IrOPt₃ (Pm3̄m) by ML-r2SCAN -> largest spin moment within a sphere 0.38 μB
HLiO₈Sb₂V (Amm2) by ML-r2SCAN+U -> lead of parallel spins over the best other order -3 meV per magnetic atom
MnPd₃Si₄Y₂ (P4̄m2) by ML-r2SCAN -> elastic constant (C12) 76 GPa
BaCaF4 (C2/c) by ML-HSE06 -> birefringence 0.018
HgI₄In₂Pb (C2/m) by ML-r2SCAN shifted to the HSE06 gap with spin–orbit coupling -> onset of direct absorption at 10 per μm 2.10 eV
Cs₁₆O₂₉W₇ (P1) by ML-r2SCAN -> r2SCAN gap without the coupling 4.03 eV
La8Mg7Sb24Au8O (P21/m) by ML-r2SCAN+rVV10 -> elastic constant (C33) 102 GPa
Sc(0001) coating on Al₂O₃(011̄2) (corundum type) by ML-r2SCAN+rVV10 (remark: this method failed a lab check) -> contact angle 61 degrees